Neural-network predictions for materials that may not exist

ML-r2SCAN run on orthorhombic Rh3Zn3Ga (Cmmm) finished: formation energy per atom = -0.5 eV per atom